A fitted model's guesses for possibly hypothetical materials

Q: What does ML-r²SCAN give for orthorhombic ordered Sr1.5Ca1.5Sn2O7 (Cmc2_1)?
A: The isotopically pure average lattice thermal conductivity at room temperature (r2SCAN, BTE) is 2.87 W m⁻¹ K⁻¹.

Q: What does ML-r²SCAN+rVV10 give for AgK2S4 (P3m1)?
A: The formation enthalpy is -0.66 eV per atom.

Task: estimate the ML-r²SCAN+U result for monoclinic GdDyCr2Te3Se3 (C2/m) (remark: without LO-TO splitting).
Answer: highest Γ-point phonon frequency 249 cm-1

Task: estimate the ML model of a learned potential result for amorphous As61Ta35Al4 oxynitride with 28% N.
Answer: mass density ρ_m 5.36 g/cm3

Task: estimate the ML-r²SCAN with HSE06 band edges result for the Zr2Cu/CdSe(0001) interface (remark: this method failed a lab check).
Answer: Φ_Bn -0.49 eV

Task: estimate the ML-HSE06 result for triclinic C16H12N2OS (P-1).
Answer: predicted band-gap energy 3.18 eV

Task: estimate the ML-r²SCAN with HSE06 band edges result for the Ti5Si3/ZnO(000-1) interface (remark: this method failed a lab check).
Answer: Φ_Bn 0.14 eV

Q: What does ML-r²SCAN give for the (130) facet of orthorhombic SnAlC (Cmcm)?
A: The work function Φ is 4.33 eV.

Q: What does an ML model of the study of a defect (r²SCAN, against HSE06's band edges) give for a hydrogen interstitial (H_{i}) in tetragonal dysprosium niobate (remark: further charges may be stable)?
A: The formation energy of the defect with the Fermi level at mid-gap, under growth conditions that favour it is 0.96 eV.

Q: What does ML-r²SCAN+rVV10 give for amorphous Si50P50 oxynitride with 18% N (remark: a learned potential made the glass)?
A: The Young's modulus is 78 GPa.

Task: estimate the ML-r²SCAN+rVV10 result for a neutral missing germanium atom (VGe) in monoclinic Eu2GeS4 (P2_1) (Ge-rich).
Answer: formation enthalpy 2.13 eV

Q: What does ML-r²SCAN give for the (0001) facet of rhombohedral Li3SnB3 (R-3)?
A: The work function Φ is 3.32 eV.

Task: estimate the ML-r²SCAN+rVV10 result for ferroelectric orthorhombic HfO2(110) grown on orthorhombic Ag2O3(010) (remark: this method failed a lab check).
Answer: work of separation 2.35 J/m²

Q: What does ML-r²SCAN+rVV10 give for CoSi2(110) covered by V(110) (remark: this method failed a lab check)?
A: The work of separation is 4.91 J/m².

Q: What does ML-HSE06 on a learned potential's paths give for B migration by the interstitial mechanism in KBS4O14 (Cc) (charge: 2, path: the easiest)?
A: The diffusion barrier is 0.92 eV.

Q: What does ML-r²SCAN+rVV10 with HSE06 band edges give for a perovskite YScO3(001)/rhombohedral MoS2(0001) stack?
A: The E_v(film) - E_v(substrate) is -0.91 eV.